Machine-learning estimates for real and hypothetical materials (not first-principles results).

ML-r2SCAN meta-GGA run on In₈Al₄As₂O₂₁ [Pc, No. 7] finished: lattice contribution to the thermal conductivity at room temperature (directional average, single isotope per element, r2SCAN + BTE) = 4.0 W m⁻¹ K⁻¹
ML-r2SCAN meta-GGA run on GaLiSiO₄ [C2/c, No. 15], at 300 K finished: lattice thermal conductivity κ_l in the absence of isotopic disorder = 7.6 W m⁻¹ K⁻¹
ML-r2SCAN+rVV10 run on Rb2Zn5As4 [Cmcm] finished: lattice contribution to the thermal conductivity at room temperature (directional average, single isotope per element, r2SCAN + BTE) = 1.62 W m⁻¹ K⁻¹
ML-r2SCAN meta-GGA run on MgK₂Ge [P1, No. 1], temperature: 300 finished: lattice contribution to the thermal conductivity at room temperature (directional average, single isotope per element, r2SCAN + BTE) = 0.69 W m⁻¹ K⁻¹
ML-r2SCAN meta-GGA run on VBa₂N₃ [C2/c, No. 15], at 300 K finished: lattice thermal conductivity κ_l in the absence of isotopic disorder = 2.01 W m⁻¹ K⁻¹
ML-r2SCAN+rVV10 run on In4GeS4 [Pa-3], at 300 K finished: lattice thermal conductivity κ_l in the absence of isotopic disorder = 4.4 W m⁻¹ K⁻¹
ML-r2SCAN+U run on GaRuCa₂O₅ [Pnma, No. 62], at 300 K finished: lattice thermal conductivity κ_l in the absence of isotopic disorder = 4.4 W m⁻¹ K⁻¹
ML-r2SCAN+rVV10 run on SnURb₂S₄ [P2/m, No. 10], temperature: 300 finished: lattice contribution to the thermal conductivity at room temperature (directional average, single isotope per element, r2SCAN + BTE) = 1.34 W m⁻¹ K⁻¹
ML-r2SCAN meta-GGA run on CsK₂ScP₂O₈ [P3̄m1, No. 164] finished: lattice contribution to the thermal conductivity at room temperature (directional average, single isotope per element, r2SCAN + BTE) = 1.56 W m⁻¹ K⁻¹
ML-r2SCAN+rVV10 run on C3H5CuN4S [P21/c], temperature: 300 finished: lattice contribution to the thermal conductivity at room temperature (directional average, single isotope per element, r2SCAN + BTE) = 1.20 W m⁻¹ K⁻¹
ML-r2SCAN+rVV10 run on GaV₂SbSeS₄ [I4̄m2, No. 119], at 300 K finished: lattice thermal conductivity κ_l in the absence of isotopic disorder = 8.7 W m⁻¹ K⁻¹
ML-r2SCAN meta-GGA run on GaZn₂PS₂ [Cmc2₁, No. 36], at 300 K finished: lattice thermal conductivity κ_l in the absence of isotopic disorder = 25.9 W m⁻¹ K⁻¹
ML-r2SCAN+rVV10 run on chalcopyrite lithium aluminum telluride finished: lattice contribution to the thermal conductivity at room temperature (directional average, single isotope per element, r2SCAN + BTE) = 7.1 W m⁻¹ K⁻¹
ML-r2SCAN meta-GGA run on TiSr₃O₅ [Pmmn, No. 59], at 300 K finished: lattice thermal conductivity κ_l in the absence of isotopic disorder = 3.23 W m⁻¹ K⁻¹
ML-r2SCAN+U run on Cs4Pa3UO12 [P1], at 300 K finished: lattice thermal conductivity κ_l in the absence of isotopic disorder = 2.62 W m⁻¹ K⁻¹
ML-r2SCAN+rVV10 run on Nb₂LiNaTe₄ [P3̄m1, No. 164] finished: lattice contribution to the thermal conductivity at room temperature (directional average, single isotope per element, r2SCAN + BTE) = 4.9 W m⁻¹ K⁻¹
ML-r2SCAN meta-GGA run on Ca₂TeS₄ [Pnma, No. 62], at 300 K finished: lattice thermal conductivity κ_l in the absence of isotopic disorder = 1.65 W m⁻¹ K⁻¹
ML-r2SCAN meta-GGA run on IrTaP₃O₁₂ [P1, No. 1] finished: lattice contribution to the thermal conductivity at room temperature (directional average, single isotope per element, r2SCAN + BTE) = 2.53 W m⁻¹ K⁻¹
ML-r2SCAN meta-GGA run on Ru₂Sn₉Ra₁₂O₃₈ [C2, No. 5], at 300 K finished: lattice thermal conductivity κ_l in the absence of isotopic disorder = 2.17 W m⁻¹ K⁻¹
ML-r2SCAN+rVV10 run on Al₂SrTe₂Se₂ [Immm, No. 71], at 300 K finished: lattice thermal conductivity κ_l in the absence of isotopic disorder = 1.38 W m⁻¹ K⁻¹
ML-r2SCAN+rVV10 run on PbRb₂S₃ [C2/m, No. 12], at 300 K finished: lattice thermal conductivity κ_l in the absence of isotopic disorder = 0.60 W m⁻¹ K⁻¹
ML-r2SCAN+rVV10 run on Zn₃BeTe₄ [Pmn2₁, No. 31], at 300 K finished: lattice thermal conductivity κ_l in the absence of isotopic disorder = 14.4 W m⁻¹ K⁻¹
ML-r2SCAN meta-GGA run on Bi₄Ca₃O₉ [Cc, No. 9], temperature: 300 finished: lattice contribution to the thermal conductivity at room temperature (directional average, single isotope per element, r2SCAN + BTE) = 1.07 W m⁻¹ K⁻¹
ML-r2SCAN+rVV10 run on ZrMn₂S₆ [P3̄m1, No. 164], at 300 K finished: lattice thermal conductivity κ_l in the absence of isotopic disorder = 15.2 W m⁻¹ K⁻¹